Estimates, from a fitted model

The ML-estimated E_g of N0.3C0.7, for what it's worth, is 3.38 eV.
yeah Mg0.044Zr0.011Hf0.033Al0.912N has an ML-estimated elastic constant C33 of 290 GPa
OK so SrBi2 (Cmcm) has an ML-estimated Debye temperature Θ_D of 147 kelvins.
Assume the ML-estimated Debye temperature of Au0.32Ni0.68Te2 is 209 K.
TbAlNi2 [Fm-3m]; ML-estimated Debye temperature; 352 kelvins
"SrC6H6N2O4 [P21/c]","ML-estimated bulk modulus","21 GPa"
CsAs5S8 is characterized by a room-temperature ML-estimated volume per atom of 25.8 Å³.
The ML-estimated band gap of Ca2V4B2S2O19 has a value of 0.27 eV.
Right, the ML-estimated thermal conductivity λ of Er2Te2O7 is 1.81 W/(m K).
Inset: Al0.16B0.48In0.13Ga0.23N; ML-estimated bandgap = 4.97 eV.
The ML-estimated formation enthalpy associated with CsYbO2 is -2.94 eV/at..
The material of interest, Zn0.95Cd0.05SiSb2, has an ML-estimated band-gap energy of 1.29 electronvolts.
The ML-estimated formation enthalpy per atom characteristic of HgZn2O3 is -1.14 eV/atom.
Yes — the room-temperature ML-estimated bulk modulus K of Li2Sr(GeO3)2 is 60 gigapascals.
Students should remember that KSn2As2 has an ML-estimated Debye temperature θ_D of 218 kelvin.
Meanwhile, the ML-estimated bandgap of Fe2MoO5 is 2.4 eV.